Estimates, from a fitted model

Table. ML-estimated energy of formation [eV/atom].
Ca5O8 is -2.58
Rb3TmO3 is -2.31
copper monofluoride is -1.20
LiNb8 (I4/mmm) is 0.01
NiV(BO3)2 is -2.33
Mn12P is -0.15
ErGaO3 is -3.14
AuP2 (C2/c) is -0.13
ScMg3 is -0.10
K2O5 is -0.82
NaH2ClO is -1.46
CeSn2O6 is -2.53
Cu4Co is 0.07
cesium bromodichloride is -1.27
BeGd2O4 is -3.58
Ga3Pd is -0.41